Machine-learning estimates, not calculations

crystal, symmetry, case, functional, result
anatase TiO2, -, N_O-C_i complex, surrogate HSE06, neutral complex dissociation energy 2.8 eV
wurtzite GaN, P63mc, Be_i-Fe_i complex, ML-estimated HSE06, reaction energy gain for Be_i(+2) + Fe_i(+2) → Be_i–Fe_i(+4) -1.36 eV
hexagonal La2O3, P-3m1, "nearest-neighbor pair of an extra, interstitial Na atom and an Al_La substitution", surrogate HSE06, defect-pair binding energy for Al_La(-1) + Na_i(0) → Al_La–Na_i(-1) 0.62 eV
monoclinic HfO2, P21/c, copper atom at an interstitial site beside substitutional fluorine on the oxygen sublattice, ML-predicted HSE06, E_B (neutral) 1.45 eV
β-Ga2O3, C2/m, C on the Ga site next to a Zr_Ga substitution, ML-predicted HSE06, binding energy for all-neutral constituents 0.48 eV
monoclinic ZrO2, -, Nb_Zr substitutional defect and the Sn-on-Zr substitution side by side, ML-estimated HSE06, binding energy evaluated at the host's own trapped hole's level -0.04 eV
wurtzite ZnO, -, single Mg atom replacing Zn next to P occupying one Zn site, surrogate HSE06, binding energy (attraction positive) for Mg_Zn(0) + P_Zn(+1) → Mg_Zn–P_Zn(+1) 0.12 eV
"hafnon, HfSiO4", -, Zr on Hf's site next to Zr on Hf's site, ML-predicted HSE06, binding energy (positive if they attract) (between neutral defects) -0.02 eV
zinc-blende GaAs, F-43m, nearest-neighbor pair of a Be_i interstitial and W substituting for Ga, ML-estimated HSE06, binding energy (positive if they attract) (W_Ga(+1) + Be_i(0) → W_Ga–Be_i(+1)) 1.02 eV
2H-WSe2, -, Co_i defect and Re on the W sublattice side by side, ML-predicted HSE06, "energy lowering upon pairing, Re_W(0) + Co_i(0) → Re_W–Co_i(0) 0.5 eV"
"crystalline InGaZnO4, with Ga and Zn ordered in rows", -, nearest-neighbor pair of Na in place of one In atom and Ga substituting for Zn, ML-predicted HSE06, binding energy for all-neutral constituents 2.82 eV
silicon, -, Si monovacancy and the Be_i defect side by side, ML-estimated HSE06, binding energy when E_F lies at the valence band's top 1.32 eV
zinc-blende ZnSe, F-43m, In occupying one Zn site immediately neighbouring one Ti atom in place of a host Zn atom, surrogate HSE06, neutral binding energy 0.13 eV
HfZrO4, Pc, "As_O-Ti_Zr complex, an ordered alloy", surrogate HSE06, binding energy (positive if they attract) (between neutral defects) 0.74 eV
3C-SiC, -, Cl on Si's site next to P on Si's site, ML-estimated HSE06, binding energy for Cl_Si(+1) + P_Si(+1) → Cl_Si–P_Si(+2) -0.02 eV
zinc-blende InP, -, Zr at a site normally held by In adjacent to Ga occupying one P site, surrogate HSE06, binding energy (positive if they attract) (between neutral defects) 1.16 eV
α-Al2O3, -, Cd-on-Al substitution immediately neighbouring C substituting for O, surrogate HSE06, binding energy (positive if they attract) (C_O(-2) + Cd_Al(-1) → C_O–Cd_Al(-3)) -0.36 eV
"SiGe, ordered as zinc blende (the real alloy is random)", -, C on Ge's site next to P on Ge's site, ML-estimated HSE06, binding energy (positive if they attract) (between neutral defects) -0.05 eV
bixbyite In2O3, -, 1NN complex of one F atom in an interstitial position with Re occupying one In site, surrogate HSE06, binding energy of the +1 complex 0.89 eV
wurtzite AlN, P63mc, O_N-O_N pair, estimated HSE06, binding energy (positive if they attract) (O_N(+1) + O_N(+1) → O_N–O_N(+2)) -0.59 eV
MgO, Fm-3m, vacant O site beside an O vacancy, surrogate HSE06, "energy lowering upon pairing, v_O(0) + v_O(+1) → v_O–v_O(+1) 0.23 eV"
β-Si3N4, -, Ti on Si's site next to interstitial Cr, surrogate HSE06, fixed-charge binding energy for Ti_Si(-1) + Cr_i(0) → Ti_Si–Cr_i(-1) 1.06 eV
2H-WS2, -, Nb atom occupying a W site paired with an Y_W substitution, ML-HSE06, "energy lowering upon pairing, Nb_W(-1) + Y_W(-2) → Nb_W–Y_W(-3) -1.02 eV"
alpha-quartz SiO2, -, gallium at a silicon site beside beryllium on the silicon site, ML-predicted HSE06, neutral binding energy 1.52 eV